# Output of a DFT surrogate for real and hypothetical materials

| compound | space group | functional | remark | result |
|---|---|---|---|---|
| Sc2Cu2SnSb | P321 | ML-r²SCAN, quasi-harmonic to first order | - | r²SCAN orientation-averaged coefficient of linear thermal expansion at room temperature 13.5 ppm/K |
| LaYO3 | Pnma | ML-r2SCAN | without LO-TO splitting | top zone-centre optical mode 620 cm-1 |